{"compound": "SrAu2Ga", "space_group": "P6_3/mmc, No. 194", "method": "ML-DFT-r2SCAN", "plasma frequency [eV]": 5.83}
{"compound": "Hf5ThInRu4C", "space_group": "P4/mmm", "method": "ML-DFT-r2SCAN", "plasma frequency [eV]": 3.14}
{"compound": "Sr2NiPt4Sb3", "space_group": "P-4m2, No. 115", "method": "ML-DFT-r2SCAN", "plasma frequency [eV]": 3.60}
{"compound": "Ba2Mg", "space_group": "I4/mmm, No. 139", "method": "ML-r²SCAN+rVV10", "plasma frequency [eV]": 2.84}
{"compound": "RbMo2O6", "space_group": "P422, No. 89", "method": "ML-DFT-r2SCAN", "plasma frequency [eV]": 2.18}
{"compound": "H4Hg5", "space_group": "P-1", "method": "ML-r²SCAN+rVV10", "plasma frequency [eV]": 4.24}
{"compound": "YMnReP2Ru2", "space_group": "C2/m", "method": "ML-DFT-r2SCAN", "plasma frequency [eV]": 2.26}
{"compound": "AuSc2Ag", "space_group": "Cmcm", "method": "ML-DFT-r2SCAN", "plasma frequency [eV]": 3.25}
{"compound": "Li6Mg5Zn3InAg4", "space_group": "R3", "method": "ML-DFT-r2SCAN", "plasma energy ħω_p (r2SCAN) [eV]": 6.03}
{"compound": "Sc2Al2In5Si4", "space_group": "I4_1md, No. 109", "method": "ML-DFT-r2SCAN", "plasma frequency [eV]": 4.00}
{"compound": "Pt4Cu5Al", "space_group": "P-1, No. 2", "method": "ML-DFT-r2SCAN", "plasma frequency [eV]": 5.48}
{"compound": "Sr3Mg5ZnCoAu3", "space_group": "P4/mmm, No. 123", "method": "ML-DFT-r2SCAN", "plasma frequency [eV]": 3.57}
{"compound": "CrGa2Se6", "space_group": "C2/m, No. 12", "method": "ML-r²SCAN+rVV10", "plasma frequency [eV]": 1.87}
{"compound": "NbNi2Ga", "space_group": "P4/mmm", "method": "ML-DFT-r2SCAN", "plasma frequency [eV]": 5.68}
{"compound": "La3RuGe2", "space_group": "P6/mmm, No. 191", "method": "ML-DFT-r2SCAN", "plasma frequency [eV]": 2.88}
{"compound": "Sc8RhGa3", "space_group": "P6_3mc, No. 186", "method": "ML-DFT-r2SCAN", "plasma frequency [eV]": 0.55}
{"compound": "BaCa2GaCu3Ge2", "space_group": "P4/nmm, No. 129", "method": "ML-DFT-r2SCAN", "plasma frequency [eV]": 3.78}
{"compound": "La6AgAl2", "space_group": "Immm, No. 71", "method": "ML-DFT-r2SCAN", "plasma frequency [eV]": 1.60}
{"compound": "K3Co8Pt", "space_group": "R-3m, No. 166", "method": "ML-DFT-r2SCAN", "plasma frequency [eV]": 3.24}
{"compound": "Mg8NiGe2", "space_group": "P-3m1, No. 164", "method": "ML-DFT-r2SCAN", "plasma frequency [eV]": 3.81}
{"compound": "Mg3Se2", "space_group": "R-3m, No. 166", "method": "ML-r²SCAN+rVV10", "plasma frequency [eV]": 2.50}
{"compound": "ScV2Zn2Si3", "space_group": "P2, No. 3", "method": "ML-DFT-r2SCAN", "plasma frequency [eV]": 1.94}
{"compound": "Ta2CoSi2", "space_group": "C2/m, No. 12", "method": "ML-DFT-r2SCAN", "plasma frequency [eV]": 2.16}
{"compound": "Y4SrN3", "space_group": "P6_3/mmc, No. 194", "method": "ML-DFT-r2SCAN", "plasma frequency [eV]": 2.54}